Crystal & Functional & Remark & Electron barrier [eV] \\
\hline
Ho$_{0.6}$Sc$_{0.4}$O$_{1.5}$/GaN interface & ML-r2SCAN with hybrid band edges & a learned potential made the glass; this method failed a lab check; 4f levels left out & 1.5 \\
Zr$_{0.7}$Sr$_{0.3}$O$_{1.7}$/monolayer MoS$_2$ interface & ML-r2SCAN with hybrid band edges & a learned potential made the glass; this method failed a lab check & 3.1 \\
amorphous Ba0.8Al0.2O1.1 on monolayer MoS2 & ML-r2SCAN with hybrid band edges & a learned potential made the glass; this method failed a lab check & 3.1 \\
ErLaO$_3$/Si interface & ML-r2SCAN with hybrid band edges & a learned potential made the glass; this method failed a lab check; 4f levels left out & 1.7 \\